Neither calculated nor measured, every value below is a machine-learned model's estimate of what the named method would find. Some random noise has been added.

If ML-r2SCAN is used for the Yb (fcc)/SiGe(110) interface with As occupying one Si site (remark: an idealized interface), the resulting interface segregation energy is -1.2 eV.
When an interstitial Au atom and Y on a host lattice site side by side in Si (Fd-3m) is treated with ML-HSE06, the neutral complex binding energy is about 2.4 eV.
For the Sr(111)/V2C(111) (ζ-Fe2N structure) interface with H at a coverage of 1.62 ML (remark: this method has passed no lab check, and failed one on pairs that react), the ML-r2SCAN+rVV10 work of separation is 1.85 J/m².
The ML-r2SCAN work of separation (relaxed, with the impurity staying on whichever surface gives the lower energy) for Cu(001) in contact with aluminium diboride-type MgB2(10-11) across an interface containing 1.2e15 Zr atoms per square centimetre (remark: not checked against measurements) is 3.41 J/m².
The ML-r2SCAN functional places the minimum segregation energy (interface minus semiconductor interior, at the most favourable site) for As on a host lattice site where TiRu meets Si(001) (remark: an idealized interface) at about -0.75 eV.
With exchange and correlation described by ML-r2SCAN, the interfacial segregation energy (energy at the preferred interface site, taking the semiconductor interior as zero) for substitutional P on the Si site located at the Si(001)/CaGe boundary (remark: an idealized interface) is -1.3 eV.
According to ML-HSE06, the binding energy (neutral pair relative to its separate neutral parts, positive if bound) for the first-neighbour pair formed by a single H interstitial and Mo on the Sn sublattice in SnO equals 2.0 eV.
Note that the ML-HSE06 defect binding energy (pair and separate parts all uncharged, positive means bound) for a single O atom replacing As next to H on the As sublattice in zinc-blende AlAs is about 1.4 eV.
The ML-r2SCAN number for the segregation energy per atom (most stable interface position minus a position inside the semiconductor) of an extra Au atom between lattice sites at an interface site in the Cd (hcp)/Si(001) stack (remark: an idealized interface) is about -3.21 eV.
ML-r2SCAN puts the work of separation for ZrO2(001) (baddeleyite structure) coated with Ir(111), with 9.9e14 atoms/cm² of Si at the boundary (remark: not checked against measurements) at about 1.5 J/m2.
Next is a complex of an interstitial H atom and P substituting for N at nearest-neighbour separation in wurtzite AlN, where ML-HSE06 puts the pair binding energy (neutral charge states, negative if unbound) at 1.24 eV.
The interstitial binding energy (relative to the existing neutral cluster and a distant neutral interstitial, positive if bound) that ML-HSE06 assigns to the vacancy-centred N4V cluster in germanium after capturing an extra F atom between lattice sites is 1.5 eV.
The ML-r2SCAN value of the relaxed adhesion energy (work per area to split the interface, minimized over which surface keeps the impurity) for an overlayer of Sb(0001) on Re-ended rhenium diboride-type ReB2(0001) with O at a dose of 1.4e15 cm^-2 at the buried interface (remark: not checked against measurements) is about 0.05 J/m².
At the ML-HSE06 level, the neutral-pair binding energy for the C interstitial directly beside Zn at an interstitial site in Si is 1.5 eV.
Going by ML-HSE06, the association energy (energy released on pairing, with all species neutral) for the Ge-on-Ce substitution next to a single Si atom replacing O in fluorite CeO2 should be 5.5 eV.
Applied to the Cu(111)/SnO2(101) (rutile structure) junction incorporating 0.27 ML of B (remark: not checked against measurements), ML-r2SCAN gives the work of separation after relaxation as about 0.1 J/m².
With ML-r2SCAN, the interfacial dopant segregation energy for a single S atom replacing Ge where amorphous Al2Si2O7 meets Ge(001) (remark: an idealized interface; a learned potential made the glass) is -3.0 eV.
